ML-r2SCAN+rVV10 predicts that melt-quenched amorphous 43.1SiO₂·19.8La₂O₃·37.1ZrO₂ (remark: a learned potential made the glass) has a density of 4.79 g/cm³.
ML-DFT-r2SCAN predicts that melt-quenched amorphous As₄Te₅₉Se₃₇ (remark: a learned potential made the glass) has a static dielectric constant of 27.2.
ML-r2SCAN+rVV10 predicts that the (10-13) surface of Ca6Eu4Re2O15 (P-3m1) has a work function of 2.61 eV.
ML-DFT-r2SCAN predicts that YGaGe (Cmcm) has a resistivity at 300 K of 23.6 μΩ cm.
ML-DFT-HSE06 gives the (0001) surface of MgZnSiO4 (R-3) (from the bulk band edges) an ionization potential of 7.24 eV.
ML-r2SCAN and r2SCAN+rVV10 predicts that rubidium chloride (Fm3̄m) has a static permittivity of 4.51.
ML-r2SCAN+rVV10 with HSE06 band edges gives antisite fluorine on the cadmium sublattice (F(Cd)) in Cd₂Ag₂PF₁₁ (I4mm) (remark: further charges may be stable) a transition level above valence band (+1/0) of 0.54 eV.
ML-DFT-r2SCAN gives Ba₃CoCN₄ (Cm) a shear modulus of 21.8 GPa.
ML-HSE06 on a learned potential's paths predicts that O migration by the interstitial mechanism in TiNb2WO10 (P21/m) (path: the easiest) has a migration barrier of 1.29 eV.
ML-r2SCAN+U gives Ba2Ca6MnTi7O24 (Cmm2) a hole mass of 2.04 m_e.
ML-r2SCAN+rVV10 gives RbPtPaTe₃ (Cmcm) a hole mass of 1.20 m_e.
ML-DFT-HSE06 gives the (201) surface of MgCaBeAs2 (Cmc21) (from the bulk band edges) an ionization potential of 4.07 eV.
ML-PBEsol+U gives Y₆MoO₁₂ (R3̄) (remark: without LO-TO splitting) a top optical phonon of 763 cm⁻¹.
ML-r2SCAN+rVV10 predicts that a (001)-oriented Cs₂RbLaCl₆ surface (C2/m) has an ionization potential of 6.50 eV.
ML-DFT-r2SCAN gives the (21-30) surface of Pd7C3 (P63mc) a work function of 4.61 eV.
ML-DFT-r2SCAN predicts that KMgAlH₆ (R3) has an estimated band gap of 3.61 eV.